# Properties predicted by machine learning for materials that may not exist (not first-principles results)

[an ML model of the study of a defect (r²SCAN+rVV10, against HSE06's band edges)] ordered Cd₀.₈₇₅Zn₀.₁₂₅Te (F-43m), Pᵢ (remark: further charges may be stable): defect formation energy E_f (EF at midgap, most favorable chemical potentials) = 2.42 eV
[an ML model of a dielectric-dependent hybrid+SOC] SrTiO₃/SrSnO₃ heterojunction (substrate: NdScO₃(001)) (remark: this method failed a lab check): valence band discontinuity ΔEv (positive if higher in the first layer) = 1.04 eV
[an ML model of the study of adsorption in HSE06+D4 (starting from r²SCAN+rVV10's structures)] ordered Ga₀.₅Al₀.₅N (001) (P-4m2): HSE06-D4 Ead of S = -1.14 eV
[ML-r2SCAN] Na₃Li₃HfTi₂F₁₈ (P2₁): hole mass = 32.2 m0
[ML-r²SCAN+rVV10 with HSE06 band edges] orthorhombic WP₂(021)/tetragonal Cu₂ZnGeS₄(001) contact (remark: this method failed a lab check): Schottky barrier height for electrons = 0.94 eV
[ML-r²SCAN with HSE06's shift] glassy ZrLaTiOx (Zr:La:Ti = 49:32:19) (remark: a learned potential made the glass; this method failed a lab check): estimated Tauc band gap = 4.61 eV
[ML-r²SCAN+rVV10] tetragonal Sn(101) on top of cubic Gd₂O₃(110) (remark: this method failed a lab check): work of separation per unit area = 0.93 J m⁻²
[ML-r2SCAN] AgAlSeTe (I212121) (remark: without LO-TO splitting): highest-frequency Γ mode without LO–TO splitting = 351 1/cm
[ML-r²SCAN+rVV10] AsTeF (100) (P2₁2₁2₁): surface energy γ = 0.20 J m⁻²
[ML-r²SCAN+rVV10 with HSE06 band edges] rhombohedral Bi₂Te₃(0001)/orthorhombic Ca₂Si(100): valence band discontinuity ΔEv (positive if higher in the film) = -0.93 eV
[ML-HSE06 on a learned potential's paths] Ba₃TiO₅ (P4/nmm), titanium diffusion via vacancies, ion charge: 3, path: the easiest: migration energy = 2.37 eV
[ML-r²SCAN+D3] glassy Ge–Si–Sb–S (11 at.% Ge, 11 at.% Si, 39 at.% Sb and 39 at.% S) (remark: a learned potential made the glass): formation energy per atom (ΔEf) = -0.22 eV per atom